Learned estimates of DFT results (not simulated directly):

ML-r²SCAN gives BeI12Zr6 (space group R-3) a formation energy per atom of -1.03 eV/atom.
ML-r2SCAN+rVV10 gives Ba4LaBi5Sb2Pt2 (space group Ibam) a formation energy per atom of -0.95 eV/atom.
ML-r2SCAN+rVV10 gives ordered Sn0.125Ge0.875 (space group Cmcm) a formation energy per atom of 0.04 eV/atom.
ML-r²SCAN predicts that B12Li5Si2 (space group P2/m) has a formation energy per atom of -0.21 eV/atom.